# Neural-network predictions (not calculations)

HgZn₆BeSe₄S₄ (Cm, No. 8), (001) surface, from the bulk band edges by ML-r2SCAN -> ionization energy 5.80 eV
nickel aluminum oxide (NiAl₄O₇) (Cmcm, No. 63), (100) surface, from the bulk band edges by ML-HSE06 -> ionization energy 8.70 eV
AgC₄PN₄F₂ (Pbcm, No. 57), (100) surface, from the bulk band edges by ML-r2SCAN -> ionization energy 7.21 eV
Y2SnS4 (Fd-3m), (100) surface, from the bulk band edges by ML-HSE06 -> ionization energy 5.08 eV